A fitted model's guesses for real and hypothetical materials:

compound; space group; system; method; remark; result
(112)-oriented Zr2Co2Ga surface; No. 15; -; ML-DFT-r2SCAN; -; vacuum work function 4.09 eV
(0001)-oriented Zn3GaAsS3 surface; No. 156; -; ML-r²SCAN+rVV10; -; E_surf 0.79 J/m²
Be8Sn3GeH4O18; P3m1; -; ML-DFT-HSE06; -; high-frequency dielectric constant ε_∞ 3.03
Rh8ZnGeSi2; No. 6; -; ML-DFT-r2SCAN; -; modulus of rigidity (G) 80 GPa
RuP2 (ruthenium diphosphide); No. 58; carbon at the phosphorus position, under the most favorable growth conditions for the defect; ML-r²SCAN with HSE06 band edges; further charges may be stable; defect formation energy with E_F halfway between the VBM and CBM 3.05 eV
Al(Hg) alloy at 550 K; -; -; ML-DFT-r2SCAN; -; GB segregation free energy -0.44 eV
MgTe (magnesium telluride); No. 129; neutral magnesium vacancy, Mg-rich; ML-DFT-r2SCAN; -; E_form 3.46 eV
Y2Te2O7; No. 88; -; ML-r²SCAN+U; without LO-TO splitting; highest Γ-point phonon frequency 709 cm-1
CoAl(110) coating on Si-terminated CoSi(111) (FeSi structure); -; -; ML-r²SCAN+rVV10; this method failed a lab check; interfacial work of separation 3.54 J/m²
Be(0001) coating on Ni2Si(101) (Co2Si structure); -; -; ML-r²SCAN+rVV10; this method failed a lab check; interfacial work of separation 3.47 J/m²
(10-17)-oriented AgVCl6 surface; No. 148; -; ML-r²SCAN+rVV10; -; E_surf 0.24 J/m²
(100)-oriented ZnCo2Se4 surface; No. 227; -; ML-r²SCAN+rVV10; -; ionization potential 5.25 eV